Machine-learning estimates, not calculations

compound; functional; remark; work of separation [J/m²]
Pnma PtSi(100) on P-3m1 ThCu2P2(10-11); ML-r²SCAN+rVV10; this method failed a lab check: work of separation; 1.9
anti-ThCr2Si2-type Gd2BiO2(101)/hexagonal Ti(10-10); ML-r²SCAN+rVV10; -; 2.8
Zn(0001)/ThO2(111) interface; ML-r²SCAN+rVV10; this method failed a lab check: a work of adhesion's change between two substrates; 0.6
fcc Au(110)/tetragonal Ti5Te4(100); ML-r²SCAN+rVV10; -; 1.1
marcasite-type NiSb2(101)/orthorhombic V3B4(110); ML-r²SCAN+rVV10; -; 2.1
rhombohedral LiPb(11-20)/tetragonal MoO2(100); ML-r²SCAN+rVV10; -; 1.4
L12 NbRh3(110)/tetragonal Mn2Au(001); ML-r²SCAN+rVV10; -; 4.2
rhombohedral KNdTe2(10-14)/orthorhombic Ca2Ge(100); ML-r²SCAN+rVV10; -; 0.7
orthorhombic YSi(111)/bcc Mo(110); ML-r²SCAN+rVV10; -; 3.4
I4/mmm Pt2Si(101) on I4/m Ti5Te4(100); ML-r²SCAN+rVV10; -; 1
Pm-3n Nb3Au(110) on Cmc21 Ge2ON2(110); ML-r²SCAN+rVV10; this method failed a lab check: work of separation; 3.5
tetragonal YSi2(103)/fcc Pd(100); ML-r²SCAN+rVV10; -; 4.5
P6/mmm NdGa2(10-11) on P-421c Pd4Se(100); ML-r²SCAN+rVV10; -; 3.5
tetragonal TaAs(001)/cubic Ta3Al2C(100); ML-r²SCAN+rVV10; -; 4.4
rhombohedral YOF(0001)/tetragonal TeO2(110); ML-r²SCAN+rVV10; -; 0.5
cubic GeTe(110)/orthorhombic MgTe2O5(110); ML-r²SCAN+rVV10; -; 0.4